Task: estimate the ML-r2SCAN result for NbFe2B4 (space group Immm, orthorhombic).
Answer: resistivity at 300 K 19.0 μΩ cm

Q: What does ML-r2SCAN give for HoFe2B2Nb (space group I4/mmm)?
A: The resistivity at 300 K is 41.3 μΩ cm.

Q: What does ML-r2SCAN give for Y2SnRhAu3 (space group I4mm, tetragonal)?
A: The resistivity at 300 K is 35.1 μΩ cm.

Q: What does ML-r2SCAN give for Mg8Hg2PdPt (space group C2/m)?
A: The resistivity at 300 K is 10.4 μΩ cm.

Task: estimate the ML-r2SCAN result for LaCo2 (space group I4/mmm, tetragonal).
Answer: resistivity at 300 K 38.9 μΩ cm

Q: What does ML-r2SCAN give for Mg5TiGaCu5 (space group F-43m, cubic)?
A: The resistivity at 300 K is 29.0 μΩ cm.

Task: estimate the ML-r2SCAN result for Cu5As2 (space group R-3m).
Answer: resistivity at 300 K 20.4 μΩ cm

Q: What does ML-PBEsol+SOC give for Dy15HfGe10B3 (space group Pm)?
A: The resistivity at 300 K is 153 μΩ cm.

Q: What does ML-PBEsol give for ZrRe2B2W2C4 (space group R3m, rhombohedral)?
A: The resistivity at 300 K is 33.2 μΩ cm.

Q: What does ML-r2SCAN give for Si13C2 (space group I4/mcm, tetragonal)?
A: The resistivity at 300 K is 54 μΩ cm.

Task: estimate the ML-r2SCAN result for La3Ga4Ni4Sn (space group C2/m, monoclinic).
Answer: resistivity at 300 K 77 μΩ cm

Task: estimate the ML-r2SCAN result for Ca2Y2Ag (space group C2/m, monoclinic).
Answer: resistivity at 300 K 93 μΩ cm

Task: estimate the ML-r2SCAN result for Co2B3 (space group Cmcm, orthorhombic).
Answer: resistivity at 300 K 24.7 μΩ cm

Task: estimate the ML-r2SCAN result for Sc2ZrCu (space group P4/mmm, tetragonal).
Answer: resistivity at 300 K 53 μΩ cm

Task: estimate the ML-r2SCAN result for Na13Cd3 (space group Amm2).
Answer: resistivity at 300 K 17.9 μΩ cm

Task: estimate the ML-r2SCAN result for TbTa2Si2 (space group P-1, triclinic).
Answer: resistivity at 300 K 37.7 μΩ cm